Estimated by a model fitted to DFT

Formula & Functional & Remark & Result \\
\hline
Cmcm CaAg(001) on Pm-3m ScPt(110) & surrogate r2SCAN+rVV10 & - & separation work 1.69 J m⁻² \\
rhombohedral nickel titanate (10-11) covered by hexagonal Nb3S4(10-10) & surrogate r2SCAN+rVV10 & this method failed a lab check: work of separation & separation work 1.35 J m⁻² \\
Pm-3m HoTl(110) on R-3m RbSmSe2(10-14) & surrogate r2SCAN+rVV10 & this method failed a lab check: work of separation & separation work 0.93 J m⁻² \\
P21/c As2Se3(010) on P4/nmm BaZrN2(001) & surrogate r2SCAN+rVV10 & - & separation work 0.59 J m⁻² \\
Im-3m Na(110) on Pm-3m ErMg(110) & surrogate r2SCAN+rVV10 & - & separation work 0.88 J m⁻² \\
Fm-3m Ag(111) on Pm-3m CoAl(111) & surrogate r2SCAN+rVV10 & - & separation work 2.7 J m⁻² \\
fcc gold(100) covered by cubic cobalt disilicide (111) & surrogate r2SCAN+rVV10 & - & separation work 2.63 J m⁻² \\
tetragonal AlGaAs2(100) [zincblende (110)] covered by trirutile magnesium bismuthate (110) & surrogate r2SCAN+rVV10 & - & separation work 3.85 J m⁻² \\
cubic sodium chloride (100) covered by orthorhombic scandium monogermanide (010) & surrogate r2SCAN+rVV10 & this method failed a lab check: work of separation & separation work 0.78 J m⁻² \\
cubic ytterbium(110) covered by tetragonal cobalt distannide (110) & surrogate r2SCAN+rVV10 & - & separation work 2.47 J m⁻² \\
hexagonal SrAgP(10-12) covered by tetragonal iron palladium (101) & surrogate r2SCAN+rVV10 & this method failed a lab check: work of separation & separation work 2.05 J m⁻² \\
cubic silicon(110) covered by tetragonal magnesium fluoride (100) & surrogate r2SCAN+rVV10 & - & separation work 0.61 J m⁻² \\
cubic LaZn(110) covered by fcc copper(100) & surrogate r2SCAN+rVV10 & - & separation work 2.63 J m⁻² \\
orthorhombic calcium metaborate (001) covered by cubic strontium fluoride (110) & surrogate r2SCAN+rVV10 & - & separation work 0.57 J m⁻² \\
rhombohedral NaInSe2(10-14) covered by monoclinic Pt3Si(10-1) & surrogate r2SCAN+rVV10 & this method failed a lab check: work of separation & separation work 1.03 J m⁻² \\
NaTl-type LiGa(110) covered by titanium disilicide (010) (Fddd) & surrogate r2SCAN+rVV10 & - & separation work 1.76 J m⁻² \\
hexagonal BaAg5(10-10) covered by tantalum nitride (10-11) (P-62m) & surrogate r2SCAN+rVV10 & - & separation work 1.67 J m⁻² \\
orthorhombic strontium hafnate (010) covered by tetragonal titanium aluminide (110) & surrogate r2SCAN+rVV10 & this method failed a lab check: work of separation & separation work 1.85 J m⁻² \\
nickel(001) on a B-terminated molybdenum diboride (0001) substrate & surrogate r2SCAN+rVV10 & this method has passed no lab check, and failed one on pairs that react & ideal work of separation (W_sep) 4.83 J m⁻² \\
gallium(010) on a vanadium nitride (001) substrate & surrogate r2SCAN+rVV10 & this method has passed no lab check, and failed one on pairs that react & ideal work of separation (W_sep) 1.34 J m⁻² \\
P63/mmc Lu(10-11) on I4/mcm TiSb2(112) & surrogate r2SCAN+rVV10 & - & separation work 2.55 J m⁻² \\
cobalt(0001) on a B-terminated yttrium diboride (0001) substrate & surrogate r2SCAN+rVV10 & this method has passed no lab check, and failed one on pairs that react & ideal work of separation (W_sep) 5.61 J m⁻² \\
rock-salt gadolinium antimonide (100) covered by trigonal platinum diselenide (0001) & surrogate r2SCAN+rVV10 & - & separation work 1.18 J m⁻² \\
orthorhombic rubidium pentasulfide (001) covered by orthorhombic Ti9Se2(010) & surrogate r2SCAN+rVV10 & this method failed a lab check: work of separation & separation work 3.09 J m⁻² \\